Estimates from a network trained on simulations for real and hypothetical materials (not calculations)

## In₂PtTe₅ (No. 12)
ML-r2SCAN+rVV10 results
predicted band-gap energy: 0.00 eV

## BeCN₂(1 1 0) slab (No. 122), from the bulk band edges
ML-HSE06 results
E_vac − E_VBM: 7.72 eV